# Surrogate-model predictions for materials that may not exist (not first-principles results)

ML-r2SCAN+rVV10 gives amorphous Zn39In32Sn29 oxide (remark: a learned potential made the glass) a mass density of 6.43 g/cm³.
ML-r2SCAN+rVV10 predicts that the (121) surface of Li2GaAlSe4 (I-4) has a specific surface energy of 0.68 J/m2.
ML-DFT-r2SCAN predicts that Ba3Th2Ti3TlIr12 (F-43m) has a compression modulus of 160 GPa.
ML-r2SCAN+U predicts that SnMoO4 (Pnna) has a G of 36.8 GPa.